A fitted model's guesses for possibly hypothetical materials

With ML-HSE06, we obtain for KMgTlGe₃Se₈ [C2/m] an estimated band gap in the presence of spin-orbit coupling of 2.19 eV.